# Values estimated by a neural network for possibly hypothetical materials (not simulated directly)

SbVO5 (C2/c) / ML-r2SCAN+U / separation between the lowest conduction band and the next one of the same spin: 0.29 eV